Predictions of a model fitted to DFT (not simulated directly):

Q: What does ML-r²SCAN+D4 give for the (41-50) facet of Mo3W9Au2Se16 in R-3?
A: The surface energy is 0.52 J/m².